Rough figures, taken from calculations and perturbed at random.

Estimated segregation energy E_seg from the In0.5Ga0.5As interior for Bi in place of As at the interface of In0.5Al0.5As on In0.5Ga0.5As(001) (1.44×10¹⁴ per cm²) (approximate r2SCAN): 0.1 eV.
The approximate r2SCAN dopant segregation energy (interface minus Si bulk) for interstitial Na at the Si0.75Ge0.25/Si(110) interface (2D concentration of 1.19×10¹⁴ atoms per cm²) (remark: the alloy is an ordered stand-in) is about -0.2 eV.
In the approximate r2SCAN description of substitutional Ga on Ge or Si sites at the Si0.5Ge0.5/Si(001) interface (2D concentration of 1.69×10¹⁴ atoms per cm²) (remark: the alloy is an ordered stand-in), the dopant segregation energy (interface minus Si bulk) is -0.31 eV.
Checked the approximate r2SCAN segregation energy E_seg from the Si0.5Ge0.5 interior for B in place of Ge or Si at the interface of Si0.5Ge0.5 on Si(111) (0.65×10¹⁴ per cm²) (remark: the alloy is an ordered stand-in) and got about 0.04 eV.
The approximate r2SCAN number for the dopant segregation energy (interface minus Si bulk) of substitutional Se on Ge or Si sites at the Si0.75Ge0.25/Si(110) interface (2D concentration of 0.6×10¹⁴ atoms per cm²) (remark: the alloy is an ordered stand-in) is about -0.10 eV.
Note that the approximate r2SCAN dopant segregation energy (interface minus Si bulk) for Cu as an interstitial at the interface of GaP on Si(001) (1.69×10¹⁴ per cm²) is -0.04 eV.
With approximate r2SCAN, the dopant segregation energy (interface minus Ge bulk) for Te incorporated on Ge or Si sites at the boundary between the Ge layer and the underlying Si(110) (2D concentration of 0.8×10¹⁴ atoms per cm²) is 0.09 eV.
The value we adopt for the approximate r2SCAN dopant segregation energy (interface minus Ge bulk) of Na_i at the Ge/Si(001) heterointerface (2D concentration of 0.84×10¹⁴ atoms per cm²) is -0.05 eV.
